Estimated by a model fitted to DFT

rutile TiO2, complex formed by a zinc dopant on a titanium site and a gallium dopant on a titanium site / surrogate HSE06 (remark: shallow levels aren't counted) / transition level (1−/3−) below Ec: 2.59 eV
sapphire (Al2O3), complex formed by the lithium interstitial and a lithium dopant on an aluminum site / ML-estimated HSE06 (remark: shallow levels aren't counted) / donor ionization energy (1+/0): 7.25 eV